Estimated by a model fitted to DFT

{"formula": "ScSb(100)/Mo₂N(001) junction", "xc": "ML-estimated r²SCAN+rVV10", "work of separation (WoS) [J m-2]": 3.05}
{"formula": "Ni₃Se₂(10-11)/NbSb₂(20-1) junction", "xc": "ML-estimated r²SCAN+rVV10", "work of separation (WoS) [J m-2]": 0.91}